Estimates, from a fitted model

# ML-estimated incompressibility [GPa]; ML-estimated thermal conductivity [W/(cm K)]
Li4AuF7 46.7 0.0165
Ta$_{0.31}$Fe$_{0.69}$ 235 0.118
MnAlRhNi 159 0.318
CAl$_{2}$Si$_{2}$O$_{8}$ 93 0.0434
LaCd$_{2}$ 47.6 0.134
SmCuO$_{3}$ 164 0.0418
YbSc$_{0.75}$Al$_{0.25}$O$_{3}$ 176 0.0372
YMgGe 68 0.123
YIn$_{2}$I$_{3}$O$_{12}$ 51 0.0125
Nb$_{2}$Te$_{3}$ 57 0.0210
LaPO3 102 0.0321
CaNb$_{2}$S$_{6}$ 47.8 0.0267
Ta$_{0.17}$W$_{0.83}$B (Cmcm) 346 0.365
PrLa$_{5}$BrO$_{11}$ 117 0.0158
Sc$_{0.73}$Zr$_{0.27}$F$_{3.4}$ 73 0.0445
CrCoIr 245 0.333
Sc$_{0.9}$Zr$_{0.1}$ (P6$_{3}$/mmc) 58 0.090
SrMgGe$_{2}$O$_{6}$ 99 0.0383
Bi$_{6}$Te$_{2}$S$_{15}$ 31.4 0.0079
Ce$_{7}$Sb$_{11}$Cl$_{4}$ 64 0.066
Ga$_{2}$SnMo$_{5}$ 203 0.130
Al$_{0.11}$Ga$_{1.89}$O$_{3}$ 186 0.079
Hf$_{3}$Co$_{3}$N 210 0.0361
ZrNd2O5 139 0.0278
MnInCr$_{2}$ 101 0.131
Hg$_{2}$GeI 28.8 0.0379
V$_{2.9}$Fe$_{0.1}$Si 178 0.141
Eu$_{2}$Dy$_{2}$SrO$_{7}$ (I4/mmm) 131 0.0299
GdPSe$_{3}$ 46.7 0.0125
SbBO$_{4}$ 85 0.260
MgFeTe2 36.2 0.0238
Sc$_{4}$GeC$_{4}$ 138 0.172